Estimates, from a fitted model

Columns: ML-estimated formation enthalpy [eV/atom]; ML-estimated volume per atom [Å³]; ML-estimated thermal conductivity λ [W/(cm K)]; ML-estimated Debye temperature [kelvin]
La₃Ge₁₁, -0.48 21 0.20 280
Ge₃Ir₅, -0.25 14.5 0.063 270
FeSeF, -1.34 16.4 0.039 280
ErRe3As8, -0.35 18.0 0.046 350
GeOs, -0.11 14.6 0.061 280
Ag₂TiGa, -0.18 16.3 0.21 240
La₂Nd₂Ga₂Sn₂O₁₃, -2.96 13.0 0.027 440
ErMg₃, -0.10 24 0.44 310